cubic O32Sn3TiZr12 (I-43m, no. 217); ML-HSE06; estimated electronic band gap: 5.18 eV
orthorhombic BCCl2Hg3N (Pnma, no. 62); ML-HSE06; estimated electronic band gap: 2.65 eV
triclinic ZnMgC8O8N12H20Cl4 (P-1, no. 2); an ML model of an optimally tuned hybrid with spin-orbit coupling; estimated electronic band gap: 7.72 eV
LaZn3As3 (C2/m); ML-HSE06; estimated electronic band gap: 0.59 eV
rhombohedral Au2Br13Pa2Rb5 (R-3m, no. 166); ML-HSE06 with spin-orbit coupling; estimated electronic band gap: 2.30 eV
La2ZnO4 (Pnma); ML-evGW0; estimated electronic band gap: 5.31 eV
Na6O(PO4)I (F-43m); ML-HSE06; estimated electronic band gap: 3.98 eV
orthorhombic Ac4GeTe3 (Cmmm, no. 65); ML-HSE06; estimated electronic band gap: 0.00 eV
cubic Mg2S2Si3Te6 (P213, no. 198); ML-HSE06; estimated electronic band gap: 2.53 eV
triclinic C20H16Br2MgAs8S2 (P-1, no. 2); ML-HSE06; estimated electronic band gap: 2.82 eV
triclinic C30H26N12S2 (P-1, no. 2); ML-HSE06; estimated electronic band gap: 2.82 eV
orthorhombic AsLa3Te6 (Cmc21, no. 36); ML-HSE06; estimated electronic band gap: 1.22 eV
monoclinic CuO5SbZr (Cm, no. 8); ML-DD-r2SCANH; estimated electronic band gap: 1.92 eV
orthorhombic Li4Mg4O16PSb3 (Cmcm, no. 63); ML-GW (G₀W₀@r2SCAN); estimated electronic band gap: 5.74 eV
NbVAu2Ir2 (Pm); ML-HSE06; estimated electronic band gap: 0.00 eV
Ho2Sn2O7 (Fd-3m); ML-HSE06 (remark: 4f levels left out); estimated electronic band gap: 4.55 eV
tetragonal In2OY4 (I4/mmm, no. 139); ML-HSE06; estimated electronic band gap: 0.00 eV
triclinic BiCs8O12Sr2Tl (P1, no. 1); ML-G0W0 with spin-orbit coupling; estimated electronic band gap: 3.35 eV
rhombohedral Ag7Cr4O16 (R-3m, no. 166); ML-HSE06; estimated electronic band gap: 0.00 eV
tetragonal Cl6LiMn2 (I-4m2, no. 119); ML-HSE06; estimated electronic band gap: 0.00 eV
tetragonal Ga4LaO12Y3 (P4/mmm, no. 123); ML-HSE06; estimated electronic band gap: 5.24 eV
tetragonal AlAsMg2N4 (I-4, no. 82); ML-HSE06; estimated electronic band gap: 4.35 eV
monoclinic ordered HgSe1.5S0.5 (P21, no. 4); ML-evGW0; estimated electronic band gap: 1.77 eV
monoclinic Li5P3Si (Cc, no. 9); ML-HSE06; estimated electronic band gap: 1.70 eV
tetragonal K4PaS8Y3 (P4/n, no. 85); ML-HSE06; estimated electronic band gap: 0.04 eV
tetragonal Al2NaRbTe4 (P4/mcc, no. 124); ML-HSE06; estimated electronic band gap: 2.21 eV
monoclinic MnO5Pd3 (C2/m, no. 12); ML-HSE06; estimated electronic band gap: 0.09 eV
CsSbS2 (P-1); ML-DD-r2SCANH with spin-orbit coupling; estimated electronic band gap: 3.28 eV
orthorhombic CaH6MgRb2 (Amm2, no. 38); ML-HSE06; estimated electronic band gap: 3.94 eV
monoclinic As6F4O2 (P21/c, no. 14); an ML model of an optimally tuned hybrid; estimated electronic band gap: 3.55 eV
rhombohedral BF12InLi4Tl2 (R3, no. 146); ML-GW (G₀W₀@r2SCAN); estimated electronic band gap: 7.93 eV
cubic aluminium perrhenate (Ia-3, no. 206); ML-GW (G₀W₀@r2SCAN); estimated electronic band gap: 6.75 eV